However they are worded, all statements below give machine-learned estimates of the named method's results, not calculations or measurements. Some random noise has been added.

For the interfacial work of separation of a film of W(110) on β-gallia-type Ga2O3(100) with F at a dose of 1.3e15 cm^-2 at the interface (remark: this method failed a lab check: a work of adhesion's change between two substrates), surrogate r2SCAN+rVV10 yields 0.5 J/m².
Using surrogate r2SCAN+rVV10, we find that the relaxed adhesion energy (work per area to split the interface, minimized over which surface keeps the impurity) for Zn(0001) on Ta2C(01-12) (anti-CdI2 structure) with 2.2 atoms of Cl per square nanometre trapped beneath the film (remark: this method has passed no lab check, and failed one on pairs that react) is about 1.89 J/m2.
Q: What is the surrogate HSE06 binding energy (cost of moving the two defects far apart, all species neutral) for Ti at an interstitial site and Cu on the Si sublattice side by side in Si? A: 2.41 eV.
The surrogate HSE06 result for the pair binding energy (energy of the isolated neutral defects minus that of the neutral pair) of the Te_O substitutional defect and a single Ti atom replacing La in adjacent positions in the La2O3 lattice is about 0.90 eV.
With exchange and correlation described by surrogate r2SCAN+rVV10, the work of separation (relaxed, with the impurity staying on whichever surface gives the lower energy) for Ta2O5(110) (B-type pentoxide structure) covered first with an amount of Cl equivalent to 1/3 ML and then with Ir(001) (remark: this method failed a lab check: a work of adhesion's change between two substrates) is about 0.7 J/m².
Within the surrogate r2SCAN approximation, the interfacial work of separation (both surfaces relaxed, impurity retained by the one that binds it more strongly) for Ag(111) on Ta-ended ε-TaN-type TaN(0001) with an amount of Mn equivalent to 0.23 ML between them (remark: not checked against measurements) takes the value 2.8 J/m².
